ML-r²SCAN+rVV10 gives C8H10FeBr4O6S2 (P-1) a CBM effective mass of 7.4 m0.
ML-r²SCAN predicts that BiNaCs2F6 (Fm-3m, #225) has a CBM effective mass of 1.99 m0.
ML-r²SCAN predicts that monoclinic ordered AuBSe$_{1.5}$S$_{0.5}$ (C2, #5) has a CBM effective mass of 0.28 m0.
ML-r²SCAN+U gives monoclinic CrTiO$_{3}$F (C2/m, #12) a CBM effective mass of 3.2 m0.